None of the values below was calculated or measured; each is a machine-learned estimate of what the named method would yield. Some random noise has been added.

Method: ML-HSE06; property: neutral-pair binding energy (positive when the pair is more stable than its separate neutral parts); structure: Bi on the O sublattice with C substituting for O as its nearest neighbour in α-quartz SiO2; value: about 2.0 eV.
In the ML-HSE06 description of the W_i defect next to substitutional Mn on the Sn site in rutile SnO2, the neutral-pair binding energy (positive when the pair is more stable than its separate neutral parts) is about 4.6 eV.
The ML-HSE06 value of the defect binding energy (pair and separate parts all uncharged, positive means bound) for a defect pair in CaF2 with Y occupying one Ca site next to Sb substituting for F is 4.21 eV.
The table lists the ML-HSE06 binding energy (energy released when two neutral defects form a neutral pair) for the 1NN complex of Pd occupying one Ti site with the S_O substitutional defect in anatase TiO2 as 1.5 eV.
We consider Si2N2O (Cmc21) with a single H atom replacing O sitting right next to an extra Li atom between lattice sites (remark: all defects neutral), for which the ML-HSE06 binding energy is about 2.51 eV.
Here the pair dissociation energy (energy needed to split the neutral pair into isolated neutral defects) for the nearest-neighbour configuration of N occupying one O site and Ag on the Al sublattice in Al2O3 (C2/m) is given by ML-HSE06 as 1.05 eV.
Within the ML-HSE06 approximation, the complex binding energy (sum of the two neutral formation energies minus that of the neutral pair) for GeO2 (P42/mnm) containing the Ni interstitial and Cl at a site normally held by O as nearest neighbours takes the value about -0.32 eV.
In the ML-HSE06 description of La2O3 containing the V_La defect and interstitial Li as nearest neighbours, the pair binding energy (neutral charge states, negative if unbound) is about 5.6 eV.
At the ML-HSE06 level, the pair stabilization energy (energy saved by combining two neutral defects into a neutral complex) for the H-on-N substitution and an extra Sc atom between lattice sites in adjacent positions in the cubic BN lattice is 6.5 eV.
